Calculated results with some random noise added

monoclinic Ga2O3, pair made of Li substituting for Ga and Sn substituting for Ga (LiGa–SnGa) by approximate HSE -> pairing energy for Li_Ga (q = 0) + Sn_Ga (q = +1) → (Li_Ga–Sn_Ga) (q = +1) (energy cost of separating the pair) 0.63 eV